| Compound | Method | Remark | W_sep [J m-2] |
|---|---|---|---|
| tetragonal PbBrF(001)/SiC(110) (F-43m) | ML-r2SCAN+rVV10 | this method failed a lab check | 0.56 |
| cubic BaSe(100)/orthorhombic BaI2(100) | ML-r2SCAN+rVV10 | this method failed a lab check | 0.29 |
| Pm-3m LaZn(110) on P63/mmc LaSeF(10-10) | ML-r2SCAN+rVV10 | this method failed a lab check | 0.98 |
| Fm-3m RbF(100) on R-3m MgAl2Se4(0001) | ML-r2SCAN+rVV10 | this method failed a lab check | 0.19 |